BL WCu<sub>2</sub>Te<sub>4</sub> by ML-r2SCAN+rVV10 (remark: this method failed a lab check) → work of separation 0.34 J/m²
Al<sub>0.3125</sub>In<sub>0.6875</sub>P/In<sub>0.625</sub>Al<sub>0.375</sub>As<sub>0.5625</sub>Sb<sub>0.4375</sub> interface, pseudomorphic on GaSb(001) by ML-HSE06 + spin-orbit coupling (remark: this method failed a lab check) → hole barrier from the first layer into the second -0.5 eV
melt-quenched amorphous Si<sub>0.56</sub>Al<sub>0.27</sub>Sr<sub>0.17</sub>O<sub>1.23</sub>N<sub>0.31</sub> by ML-r2SCAN+rVV10 (remark: a learned potential made the glass) → density 3.0 g/cm³
monolayer h-BN/Ta<sub>2</sub>Se by ML-r2SCAN+rVV10 → unrelaxed work of separation 0.3 J/m²
amorphous Nb63La37 oxide by ML-r2SCAN+rVV10 (remark: a learned potential made the glass) → formation energy -3.2 eV/atom
manganese metal (I-43m), Sr in dilute solid solution by ML-r²SCAN → heat of solution from its element 2.5 eV
Mg<sub>15</sub>Sc<sub>4</sub>Y (P4/mmm) by ML-r²SCAN → plasma frequency 3.8 eV
melt-quenched amorphous Y<sub>0.36</sub>Al<sub>0.27</sub>La<sub>0.27</sub>Sr<sub>0.1</sub>O<sub>0.42</sub>N<sub>0.69</sub> by ML-r2SCAN with HSE06's shift (remark: a learned potential made the glass; this method failed a lab check) → estimated Tauc gap 2.9 eV
monolayer PtSe<sub>2</sub>/RuAl(110) by ML-r2SCAN+rVV10 with HSE06 band edges (remark: this method failed a lab check) → electron barrier 1.1 eV
Co<sub>12</sub>MgSc<sub>4</sub>Ta<sub>6</sub>Ti (P-6m2) by ML-r²SCAN → formation energy -0.2 eV/atom
AgCu<sub>2</sub>STe (P2<sub>1</sub>/m), (10-2) surface by ML-r²SCAN → adsorption energy of OOH by r2SCAN 4.1 eV
N<sub>5</sub>ScTi<sub>3</sub> (Cmc2<sub>1</sub>) by ML-r²SCAN → hole mass 0.8 m_e
bilayer WO2F2 by ML-r2SCAN+rVV10 (remark: this method failed a lab check) → work of separation 0.35 J/m²
O<sub>4</sub>SnSr<sub>3</sub> (P2<sub>1</sub>/c), (021) surface by ML-r²SCAN → ionization energy 3.6 eV
At<sub>4</sub>CaFr<sub>2</sub> (I4/mmm) by ML-HSE06 → estimated band gap 3.6 eV
Ag<sub>2</sub>LiS<sub>4</sub>Sb (I-4) by ML-r2SCAN+rVV10 → estimated band gap 1.1 eV